ML-r2SCAN meta-GGA gives the (10-11) surface of AlSiSe3 in P-31m (from the bulk band edges) an ionization potential (IP) of 6.19 eV.

ML-r2SCAN meta-GGA gives CuPt14Mn in Cmm2, #35 a modulus of elasticity in shear of 74 GPa.

ML-r²SCAN+rVV10 predicts that amorphous Nb66Ti19Hf15 oxide (remark: a learned potential made the glass) has a mass density of 4.88 g/cm3.

ML-r2SCAN meta-GGA gives Ir8Ta in I4/mmm, #139 a modulus of elasticity in shear of 220 GPa.

ML-r²SCAN+rVV10 predicts that the IrCu7(100) surface in P4/mmm, #123 has a surface energy of 2.16 J/m2.

ML-HSE06 hybrid DFT gives BiU2K2S2O6 in P2_1/c, #14 an estimated electronic band gap of 2.12 eV.

ML-r2SCAN meta-GGA predicts that Mn2Be3S7 in P2_13, #198 has a modulus of elasticity in shear of 39.1 GPa.

ML-r2SCAN meta-GGA gives RuOsIr6Mn5Ta4 in I4/mmm, #139 a modulus of elasticity in shear of 125 GPa.